Rough figures, taken from calculations and perturbed at random

corundum (Al₂O₃), defect pair of the O vacancy and Cl substituting for O; approximate HSE06; ε(+2/+1) − Ev: 3.23 eV
InGaZnO₄ (P2/m), W substituting for In, compositionally ordered alloy; approximate HSE06; ε(+2/+1) − Ev: 2.69 eV
monoclinic ZrO₂ (P2₁/c), defect pair of interstitial F and Ge substituting for Zr; approximate HSE06 (remark: Ge_Zr–F_i(+2) can rearrange into a lower defect; Ge_Zr–F_i can rearrange into a lower defect; the host may rearrange around Ge_Zr–F_i(+2)); ε(+2/0) − Ev: 0.3 eV
polar orthorhombic HfO₂ (Pca2₁), defect pair of Mg substituting for Hf and F substituting for O; approximate HSE06 (remark: the host may rearrange around F_O–Mg_Hf(+2); a lower state of F_O–Mg_Hf(+2) may be missing; the host may rearrange around Mg_Hf(+1)); E_bind for Fermi level at the host's own trapped hole's level (positive means attraction): 0.03 eV
alpha-quartz SiO₂ (P3₂21), defect pair of interstitial Cu and Al substituting for Si; approximate HSE06 (remark: the host may rearrange around Al_Si–Cu_i(-2)); ε(0/-2) − Ev: 6.37 eV
2H-WS2 (P63/mmc), Re on W's site next to interstitial H; approximate HSE06; ε(+2/0) − Ev: -0.06 eV
GaAs, defect pair of O substituting for As and an As-on-Ga antisite; approximate HSE06; E_bind for (As(Ga)–O(As))• formed from As(Ga)× + O(As)• (positive means attraction): 2.09 eV
α-quartz GeO2 (P3121), Hf on Ge's site next to interstitial H; approximate HSE06; E_bind for neutral pair from neutral constituents (positive means attraction): -0.7 eV
diamond cubic Si (Fd-3m), Te on Si's site next to interstitial Cl; approximate HSE06; E_bind for neutral pair from neutral constituents (positive means attraction): 0.77 eV
cassiterite (SnO₂), C substituting for O; approximate HSE06 (remark: C_O(+6) may not be converged; C_O(+4) may not be converged; the host may rearrange around C_O(+4); the host may rearrange around C_O(+6)); ε(+6/+4) − Ev: 0.63 eV
tetragonal SrTiO₃ (I4/mcm), migration of the N interstitial, q = -1; approximate r2SCAN; 3D migration energy barrier Em: 1.38 eV
bixbyite Y₂O₃, defect pair of N substituting for O and Hf substituting for Y; approximate HSE06 (remark: at or just beyond a band edge in HSE06); Ec − ε(-1/-2): -0.22 eV